Machine-learning estimates, not calculations

CdTe (F-43m), 0 state of the interstitial Cr atom, zinc-blende by ML-HSE06 -> migration barrier 0.53 eV
GaN (P63mc), interstitial Sc diffusion, wurtzite, charge +3 by ML-predicted r2SCAN -> kinetic barrier to long-range diffusion 1.69 eV
rhombohedral LiTaO3, interstitially diffusing Br carrying total charge +1 by ML-predicted r2SCAN -> diffusion barrier 1 eV
CaF2 (Fm-3m), +2 state of Be(i), fluorite-type by estimated r2SCAN -> kinetic barrier to long-range diffusion 0.96 eV
β-Ga2O3, interstitially diffusing Au in charge state -1 by ML-estimated r2SCAN -> activation energy for migration 0.77 eV
InP, He interstitial in the +2 charge state, zinc-blende by estimated HSE06 -> activation energy for migration 1.07 eV
α-quartz SiO2, interstitial H atoms [+1] by ML-r2SCAN -> kinetic barrier to long-range diffusion 0.59 eV
ZnO, Nb_Zn–V_Zn complex [+1], wurtzite by ML-r2SCAN -> migration barrier 1.73 eV
ZrSiO4, N_i [-1], zircon-type by ML-predicted r2SCAN -> migration barrier 1.34 eV
rhombohedral YOF, Zr_i in the +2 charge state by ML-predicted r2SCAN -> migration barrier 1.98 eV
GaSb (F-43m), diffusing La interstitials [+3], zinc-blende by ML-predicted r2SCAN -> long-range migration barrier 1.31 eV
LaAlO3 (R-3c), migration of interstitial Sn, rhombohedral, charge +2 by ML-estimated r2SCAN -> kinetic barrier to long-range diffusion 1.54 eV